Estimates, from a fitted model

Columns: ML-estimated band gap [eV]; ML-estimated ΔH_f [eV/atom]; ML-estimated highest optical phonon frequency [wavenumbers]
Cs2SeI2Br4: 1.76 -1.0 220
Eu2S3: 1.69 -2.2 280
Na3ZrH2SO5F5 (P21/c): 6.08 -2.5 2000
PbCl1.8Br0.2: 4.21 -1.2 230
Ag2Mg3Se4: 2.19 -1.0 290
GaSn6IO7: 2.16 -1.5 690
K1.8Na0.2Pb3C3O9F2: 4.33 -1.8 1500
Ba4Ta2(Se2O7)3: 4.31 -2.1 890
Mg0.05Cd0.95In2Te4: 1.27 -0.45 200
BeSnP2: 1.63 -0.28 590
Li3In3Ag2Te6S: 1.27 -0.58 360
Mn9SnZn3Cd2O25: 1.78 -1.8 690
CaEu6CdGe4S16: 2.17 -1.5 410
Tl2CdSnS4: 1.87 -0.52 340
K2Pd(IBr2)2: 1.36 -1.0 240
Eu2GeO4 (P21/c): 2.35 -2.9 690